Estimates for ideal, clean interfaces

Task: estimate the estimated r²SCAN+rVV10 result for a Cu (100)/LaRh₂ (100) junction.
Answer: work of separation 2.8 J m⁻²

Q: What does estimated r²SCAN+rVV10 give for a TiH₂ (101)/BaNb₄O₆ (001) junction?
A: The work of separation is 1.3 J m⁻².

Task: estimate the estimated r²SCAN+rVV10 result for a Tm (0001)/NbC (100) junction.
Answer: work of separation 3 J m⁻²

Q: What does estimated r²SCAN+rVV10 give for a TbTe (100)/ZnSnSb₂ (100) junction (remark: this method failed a lab check: work of separation)?
A: The work of separation is 0.8 J m⁻².

Q: What does estimated r²SCAN+rVV10 give for a Hf (0001)/SrMg₂Bi₂ (0001) junction (remark: this method failed a lab check: work of separation)?
A: The work of separation is 1.7 J m⁻².

Task: estimate the estimated r²SCAN+rVV10 result for R-3m LiPb(10-11) on Pm-3m NdZn(100).
Answer: work of separation 2.1 J m⁻²

Task: estimate the estimated r²SCAN+rVV10 result for the interface between Ni (111) and SrHfO₃ (001) (orthorhombic perovskite type) (remark: this method failed a lab check: a work of adhesion's change between two substrates).
Answer: work of separation 1.5 J m⁻²

Q: What does estimated r²SCAN+rVV10 give for Be(0001) on Si-ended Ti3SiC2(0001) (312 MAX structure) (remark: this method has passed no lab check, and failed one on pairs that react)?
A: The work of separation is 2.6 J m⁻².

Task: estimate the estimated r²SCAN+rVV10 result for an AcOCl (001)/CoF₂ (100) junction.
Answer: work of separation 0.9 J m⁻²

Q: What does estimated r²SCAN+rVV10 give for P21/c MoO2(10-1) on P63/mmc Hf(10-11)?
A: The work of separation is 4.1 J m⁻².

Task: estimate the estimated r²SCAN+rVV10 result for a ZnSb₂O₆ (100)/RuSi (100) junction.
Answer: work of separation 2.7 J m⁻²

Q: What does estimated r²SCAN+rVV10 give for C2/m NbSb2(20-1) on P63/mmc GaS(0001) (remark: this method failed a lab check: work of separation)?
A: The work of separation is 0.2 J m⁻².

Q: What does estimated r²SCAN+rVV10 give for P42/mnm TiO2(110) on F-43m ScNiSb(110)?
A: The work of separation is 1.1 J m⁻².

Task: estimate the estimated r²SCAN+rVV10 result for a VN (100)/AuSn₄ (010) junction.
Answer: work of separation 0.8 J m⁻²

Task: estimate the estimated r²SCAN+rVV10 result for 4H SiC(0001)B on P63/mmc WS2(0001).
Answer: work of separation 0.6 J m⁻²

Task: estimate the estimated r²SCAN+rVV10 result for an Er (10-11)/HoTl (110) junction.
Answer: work of separation 2.3 J m⁻²

Q: What does estimated r²SCAN+rVV10 give for I41/amd GdVO4(100) on R-3m Sb2Te3(0001)?
A: The work of separation is 0.3 J m⁻².

Q: What does estimated r²SCAN+rVV10 give for a Pd₃Sn (100)/YCu₅ (10-10) junction?
A: The work of separation is 3.8 J m⁻².

Task: estimate the estimated r²SCAN+rVV10 result for an Os (10-11)/Tb (0001) junction.
Answer: work of separation 4.4 J m⁻²

Q: What does estimated r²SCAN+rVV10 give for a NbB₂ (0001)/RbI (100) junction (remark: this method failed a lab check: work of separation)?
A: The work of separation is 0.5 J m⁻².

Q: What does estimated r²SCAN+rVV10 give for Cmcm YGe3(010) on R-3m RbLaO2(10-14) (remark: this method failed a lab check: work of separation)?
A: The work of separation is 1.6 J m⁻².

Task: estimate the estimated r²SCAN+rVV10 result for a ZnSiO₃ (100)/LiTa₃O₈ (010) junction.
Answer: work of separation 1.4 J m⁻²

Task: estimate the estimated r²SCAN+rVV10 result for a Pd₇Se₄ (100)/Cu₃VS₄ (100) junction (remark: this method failed a lab check: work of separation).
Answer: work of separation 1.2 J m⁻²

Task: estimate the estimated r²SCAN+rVV10 result for the interface between NiAl (110) and Al₂SiO₅ (101) (andalusite type) (remark: this method failed a lab check: a work of adhesion's change between two substrates).
Answer: work of separation 0.9 J m⁻²